Output of a DFT surrogate for materials that may not exist.

formula & theory & remark & separation work [J/m²] \\
\hline
cubic LaTe (100)/cubic RuS$_2$ (100) & ML-r²SCAN+rVV10 & this method failed a lab check & 1.56 \\
F-43m BP(110) on Ia-3 Lu2O3(110) & ML-r²SCAN+rVV10 & this method failed a lab check & 1.33 \\
rhombohedral Pt$_3$Te$_4$ (0001)/cubic Na$_2$S (110), lattice match 2 & ML-r²SCAN+rVV10 & this method failed a lab check & 0.35 \\
I4/mmm In(001) on Ia-3 Lu2O3(110) & ML-r²SCAN+rVV10 & this method failed a lab check & 0.82 \\
tetragonal NbPd$_3$ (112)/tetragonal Ta$_5$Si$_3$ (110) & ML-r²SCAN+rVV10 & this method failed a lab check & 4.56 \\
F-43m CdS(110) on Pa-3 RuS2(100) & ML-r²SCAN+rVV10 & this method failed a lab check & 0.90 \\
cubic BeTe (110)/cubic BaZrO$_3$ (100), lattice match 2 & ML-r²SCAN+rVV10 & this method failed a lab check & 0.56 \\
trigonal AlAsO$_4$ (10$\bar{1}$2)/tetragonal PbClF (001) & ML-r²SCAN+rVV10 & this method failed a lab check & 0.79 \\